Properties predicted by machine learning for real and hypothetical materials (not first-principles results):

According to ML-HSE, RbThTe2Br [P21/m] has a predicted band gap with SOC of 2.34 eV.

At the ML-r2SCAN+rVV10 level, OsZn7La7SeBr24 [Pm, No. 6] shows a predicted band gap with SOC of 0.69 eV.